Estimates, from a fitted model

For each compound: ML-estimated Young's modulus [GPa]; ML-estimated atomic volume Ω [Å³ per atom]
Mn4ZrC4O = 260, 10.13
Mn2Fe2O7 = 227, 10.10
Ti0.36Ta0.43V0.1995Re0.0105C = 503, 10.50
Cu3I2O2 = 35.8, 19.37
SiC1.017B0.0135P0.0015 = 425, 10.35
Mn0.952Ir0.048 = 196, 12.50
Co2TaCaSb2 = 131, 19.25
VC0.35N0.65 = 421, 9.00